Machine-learning estimates for real and hypothetical materials (not calculations)

With ML-r²SCAN, we obtain for rhombohedral W₂Fe₆Mg₂₇La₃Sr₆ (R3̄m, #166) a G of 23.4 GPa.
Calculations on a CuAu(101) coating on Li₃PO₄(010) with ML-r2SCAN+rVV10 with HSE06 band edges yield an n-type SBH of 4.71 eV.